Values estimated by a neural network for materials that may not exist (not first-principles results):

At the ML-r²SCAN level, Na7Mg2Pd (P4/nmm) shows a formation energy from the elements of -0.06 eV/atom. According to ML-r²SCAN, Ce3MnInS7 (P63, #173) (at T = 300 K) has an isotope-pure lattice thermal conductivity (LTC) of 1.35 W/mK. According to ML-r²SCAN, HfTi2S3 (Amm2) has a plasma energy ħω_p of 1.19 eV. At the ML-r²SCAN level, the hexagonal intermetallic La$_7$Pd$_3$ (10$\bar{1}$0) surface (P6$_3$mc, no. 186) shows a surface energy per unit area of 0.84 J m⁻². At the ML-r2SCAN+U, with HSE06's ε∞ level, SrNi4O8 (R-3m) shows an ε(0) of 10.0. According to ML-r²SCAN, the interface between ErSi and Ga$_2$AsSb (110) has an energy per unit interface area of -0.04 J m⁻². According to ML-r²SCAN, a neutral zinc vacancy defect (Vac$_{\mathrm{Zn}}$) in hexagonal intermetallic SrZn$_5$ (P6/mmm, no. 191) (Zn-rich conditions) has a defect formation energy of 0.67 eV. At the ML-r2SCAN+rVV10 level, the rhombohedral bismuth mercury selenide Bi$_2$HgSe$_4$ (11$\bar{2}$0) surface (R$\bar{3}$m, no. 166) (from the bulk band edges) shows an E$_{vac}$ − E$_{VBM}$ of 5.17 eV. According to ML-r²SCAN, a-B$_{26}$Fe$_{15}$Ir$_{59}$ (remark: a learned potential made the glass; the modulus is about 15% above a fully relaxed glass's) has an elastic modulus of 175 GPa. At the ML-r²SCAN level, the interface between YSn$_3$ and InAs (001) shows an energy per unit interface area of -0.05 J m⁻². According to ML-r²SCAN, tetragonal Ba$_{10}$Si$_6$F (I$\bar{4}$2m, no. 121) has an estimated energy gap of 0.00 eV. According to ML-r²SCAN, rhombohedral BaZnSe$_2$O$_8$ (R$\bar{3}$, no. 148) has a m$_e$* of 0.49 m_0.